Properties predicted by machine learning (not simulated directly):

Q: What does ML-r2SCAN+rVV10 give for monoclinic C6H6N4O3Pb (P21/c)?
A: The average electron effective mass is 4.2 m₀.